Machine-learning estimates, not calculations

* Fm-3m Cu(111) on I-4 Ni3P(101): ML-predicted r²SCAN+rVV10 work of separation W_sep 3.26 J m-2
* hexagonal MoC (10-10) on top of rhombohedral RbTbS₂ (10-14): ML-predicted r²SCAN+rVV10 (remark: this method failed a lab check: work of separation) work of separation W_sep 0.96 J m-2
* tetragonal Hf₂Ge (211) on top of orthorhombic V₂B₃ (010): ML-predicted r²SCAN+rVV10 work of separation W_sep 4.29 J m-2
* cubic CdTe (100) on top of cubic GaP (110): ML-predicted r²SCAN+rVV10 work of separation W_sep 0.4 J m-2
* cubic Cu (111) on top of tetragonal IrO₂ (100): ML-predicted r²SCAN+rVV10 work of separation W_sep 2.57 J m-2
* Pm-3m Ba3SnO(111) on F-43m GaAs(111)B: ML-predicted r²SCAN+rVV10 (remark: this method failed a lab check: work of separation) work of separation W_sep 2 J m-2
* W (100) [Im-3m] on top of cubic TmAu (110): ML-predicted r²SCAN+rVV10 work of separation W_sep 3.46 J m-2
* Pm-3m HoTl(110) on Pm-3m SrTiO3(100): ML-predicted r²SCAN+rVV10 (remark: this method failed a lab check: work of separation) work of separation W_sep 2.37 J m-2
* hexagonal Be (10-10) on top of tetragonal Pd₄S (001): ML-predicted r²SCAN+rVV10 work of separation W_sep 4.44 J m-2
* hexagonal LaGa₂ (0001) on top of hexagonal Os (10-10): ML-predicted r²SCAN+rVV10 work of separation W_sep 3.62 J m-2
* P-3m1 Ta2C(0001) on P63/mcm Hf5Si3(0001): ML-predicted r²SCAN+rVV10 work of separation W_sep 4.81 J m-2
* Fd-3m HfMo2(100) on Fm-3m Cs2TeBr6(100): ML-predicted r²SCAN+rVV10 (remark: this method failed a lab check: work of separation) work of separation W_sep 0.72 J m-2
* Pm-3m VTc(111) on Pmmn Ag3Sn(001): ML-predicted r²SCAN+rVV10 work of separation W_sep 3.09 J m-2
* hexagonal Ti₃SiC₂ (0001) on top of hexagonal Mg (0001): ML-predicted r²SCAN+rVV10 work of separation W_sep 2.9 J m-2
* orthorhombic NiGe (101) on top of cubic Ac (111): ML-predicted r²SCAN+rVV10 work of separation W_sep 2.78 J m-2
* trigonal Sc₂C (10-10) on top of rhombohedral Ba₃As₂O₈ (0001): ML-predicted r²SCAN+rVV10 (remark: this method failed a lab check: work of separation) work of separation W_sep 1.2 J m-2
* Pm-3m PrMg(100) on Fm-3m LuS(100): ML-predicted r²SCAN+rVV10 work of separation W_sep 1.85 J m-2
* orthorhombic ZrPtGe (100) on top of tetragonal Bi₂OS₂ (001): ML-predicted r²SCAN+rVV10 (remark: this method failed a lab check: work of separation) work of separation W_sep 2.86 J m-2
* Fd-3m LaRh2(110) on P6322 Ni3N(10-11): ML-predicted r²SCAN+rVV10 work of separation W_sep 3.55 J m-2
* cubic Cu (110) on top of tetragonal Cu₂ZnGeSe₄ (001): ML-predicted r²SCAN+rVV10 (remark: this method failed a lab check: work of separation) work of separation W_sep 1.48 J m-2
* cubic Pd₃Sn (100) on top of tetragonal CuInSe₂ (110): ML-predicted r²SCAN+rVV10 (remark: this method failed a lab check: work of separation) work of separation W_sep 1.81 J m-2
* cubic LiZn (111) on top of tetragonal MoO₂ (101): ML-predicted r²SCAN+rVV10 work of separation W_sep 2.05 J m-2
* hexagonal Zr (10-10) on top of cubic LaSb (100): ML-predicted r²SCAN+rVV10 work of separation W_sep 2.02 J m-2
* hexagonal Dy (0001) on top of hexagonal CuS (0001): ML-predicted r²SCAN+rVV10 work of separation W_sep 4.64 J m-2
* Fd-3m Ti2C(100) on P-3m1 Zr5Te6(10-11): ML-predicted r²SCAN+rVV10 work of separation W_sep 1.67 J m-2
* Pnma IrGe(011) on P63/mmc Er(10-10): ML-predicted r²SCAN+rVV10 work of separation W_sep 4.23 J m-2
* cubic YAg (111) on top of cubic C (111): ML-predicted r²SCAN+rVV10 (remark: this method failed a lab check: work of separation) work of separation W_sep 3.61 J m-2
* Cu (001) on top of Sr-terminated SrVO₃ (001): ML-predicted r²SCAN+rVV10 (remark: this method has passed no lab check, and failed one on pairs that react) work of separation W_sep 1.01 J m-2
* Pm-3m TbMg(110) on Fm-3m KCl(110): ML-predicted r²SCAN+rVV10 (remark: this method failed a lab check: work of separation) work of separation W_sep 0.43 J m-2
* rhombohedral Al₂O₃ (01-12) on top of cubic Rb₂PtCl₆ (100): ML-predicted r²SCAN+rVV10 work of separation W_sep 0.32 J m-2
* orthorhombic Zr₃AlN (021) on top of hexagonal MgB₂ (10-10): ML-predicted r²SCAN+rVV10 work of separation W_sep 4.86 J m-2
* TiO₂ (101) [I4₁/amd] on top of cubic CsBr (110): ML-predicted r²SCAN+rVV10 work of separation W_sep 0.35 J m-2